| compound | space group | theory | current spin polarization [%] |
|---|---|---|---|
| Mg2Cu9In | R-3m | ML-r2SCAN | 17 |
| NbVPd14 | P4/mmm | ML-r2SCAN | -9 |
| GaNb4V | P-3m1 | ML-r2SCAN | -1 |
| TaTiNi4 | P-3m1 | ML-r2SCAN | 9 |